Approximate values from a learned model (not simulated directly).

- (001) ordered Rb₃.₅K₃.₅O₈ surface [Cmcm, No. 63]: ML-r2SCAN+U VBM depth below vacuum 2.02 eV
- Ca₃CSe₂O₁₁ [P3̄m1, No. 164]: ML-r²SCAN predicted bandgap energy 4.07 eV
- (123̄1) Al₂BP₃O₁₂ surface [P6₃/m, No. 176]: ML-r2SCAN+U surface energy 1.03 J/m^2
- (101) Ga₂Ta₂Y₂CaO₁₂ surface [P1̄, No. 2], from the bulk band edges: ML-HSE VBM depth below vacuum 7.48 eV
- (112̄2) Ga₅Ba surface [P6/mmm, No. 191]: ML-r2SCAN+rVV10 workfunction 3.60 eV
- YGa6 on O-terminated diamond(110): ML-r²SCAN interfacial energy σ -1.98 J/m^2
- (130) Sn₄Ni₂Ca₃ surface [C2/m, No. 12]: ML-RPBE adsorption energy of OOH calculated with the RPBE functional 2.13 eV
- BiScₓIn₁₋ₓO₃ (x = 0.75)/SrₓPb₁₋ₓTiO₃ (x = 0.5) heterojunction grown on SrTiO₃(001): an ML model of a dielectric-dependent hybrid + SOC (remark: this method failed a lab check) valence band discontinuity ΔE_v (positive if higher in BiSc₀.₇₅In₀.₂₅O₃) -0.08 eV
- MgCa₂As₂ [Cmc2₁, No. 36], Al_Mg center: ML-HSE (remark: further charges may be stable) (+/0) charge transition level above the VBM 1.89 eV
- amorphous SiO₂/HfO₂ interface modified by an oxide layer of 75 at.% Sr and 25 at.% Pr on a cation basis: ML-r²SCAN (remark: a learned potential made the glass; this method failed a lab check; the HfO2 is largely crystalline) threshold voltage shift ΔV_th -1.053 V
- ScIr4Sn6 [I-42m], (101) surface: ML-r²SCAN workfunction 4.32 eV
- Au(001) on LaPO4(010) (monazite structure): ML-r2SCAN+rVV10 with HSE06 band edges barrier height Φ_Bn 4.28 eV
- rhodium(III) oxide(II), V_O center: ML-DD-RSH-CAM (remark: further charges may be stable) (0/-) charge transition level above the VBM 1.60 eV
- (100) CuRh₂Mo surface [P4/mmm, No. 123]: an ML model of the study of adsorption in HSE06+D4 (starting from r2SCAN's structures) energy of adsorption of sulfur from D4-corrected HSE06 -3.07 eV
- (111) InHgF₃ surface [Fm3̄m, No. 225]: ML-r²SCAN VBM depth below vacuum 6.13 eV
- amorphous Se₄₆Ag₂₄Te₁₇Sb₁₃: ML-r2SCAN with HSE06's shift (remark: a learned potential made the glass; this method failed a lab check) predicted Tauc bandgap E_g 0.67 eV
- W₅Li₇O₁₆ [P1̄, No. 2]: ML-r2SCAN+U shear modulus 53 GPa
- VRhZn [P4/nmm], (101) surface: ML-r²SCAN surface energy 2.22 J/m^2
- AlMgAsTe [Pmm2, No. 25]: ML-r²SCAN clamped-ion permittivity ε_∞ computed with the r2SCAN functional 6.78
- PdNi₉Co₂ [P4/mmm, No. 123]: ML-r²SCAN E_form 0.02 eV/atom
- amorphous Al51Si26Pd23 oxide: ML-r²SCAN (remark: a learned potential made the glass) energy of formation per atom -2.69 eV/atom
- CdYRbSe₃ [Cmcm, No. 63]: ML-r2SCAN+rVV10 average LTC at 300 K excluding isotope scattering, from r2SCAN Boltzmann transport calculations 1.31 W/m·K
- MoB₂(011̄2) with a NiAl(110) overlayer: ML-r2SCAN+rVV10 (remark: this method failed a lab check) work of separation 3.17 J/m^2
- NdAlP2O8 [Pc], (010) surface, from the bulk band edges: ML-HSE (remark: 4f levels left out) VBM depth below vacuum 9.16 eV